Estimates from a network trained on simulations for materials that may not exist

ML-r2SCAN+U+rVV10 run on BiMg₂MnO₆ in I4₁/acd finished: ΔHf = -2.07 eV/atom